Surrogate-model predictions

crystal; space group; case; theory; remark; result
Si2N2O; Cmc21; Ca on the Si site next to P at a Si site; surrogate HSE06; shallow levels aren't counted; position of the +1/0 level above the VBM 1.04 eV
monoclinic HfO2; -; Ti_Hf-H_i pair; estimated HSE06; shallow levels aren't counted; energy of the 0/-2 transition above the valence band top 4.39 eV